Estimated by a model fitted to DFT

compound & space group & system & theory & result \\
\hline
o-HfO2 & Pca21 & Cr_i interstitial beside lutetium at a hafnium site & ML-predicted HSE06 & binding energy of the +2 complex 0.75 eV \\
4H-SiC & - & P-on-C substitution and one Pt atom in place of a host Si atom on neighbouring sites & ML-predicted HSE06 & energy gain upon P_C(+1) + Pt_Si(-3) → P_C–Pt_Si(-2) 2.02 eV \\